Estimated by a model fitted to DFT

{"formula": "P4_2/mnm iridium oxide (101)/Pm-3m HoTl(110) stack", "xc": "estimated r2SCAN+rVV10", "interface separation energy [J/m^2]": 3.89}